Rough figures, taken from calculations and perturbed at random

crystal  space group  system  method  remark  result
baddeleyite (zirconia)  -  vacancy–tantalum defect pair (v_Zr–Ta_Zr)  approximate DFT-HSE06  the host may rearrange around Ta_Zr–v_Zr(0)  transition level (3−/0) above E_v 2.02 eV
hafnium oxide  Pca21, #29  fluorine–carbon defect pair (F_O–C_O)  approximate DFT-HSE06  the host may rearrange around C_O–F_O(+7); C_O–F_O(+7) may not be converged; the host may rearrange around C_O–F_O(+5); C_O–F_O(+5) may not be converged  transition level (5+/7+) above E_v 2.4 eV
diamond cubic Si  Fd-3m  Sn on Si's site next to interstitial H  approximate DFT-HSE06  -  transition level (−/+) below E_c 0.8 eV
gallium arsenide  -  nitrogen–arsenic defect pair (N_As–As_Ga)  approximate DFT-HSE06  -  pair binding energy (energy cost of separating the pair) for As_Ga (q = 0) + N_As (q = 0) ⇌ (As_Ga–N_As) (q = 0) 0.83 eV
gallium nitride  -  interstitial tungsten (W_i) diffusion, charge state +3, unpaired electrons: 1  approximate DFT-r2SCAN  -  migration energy in the (0 0 1) plane 1.51 eV
corundum (alumina)  -  silicon–nitrogen defect pair (Si_Al–N_O)  approximate DFT-HSE06  -  triple donor level (2+/3+) above E_v 1.07 eV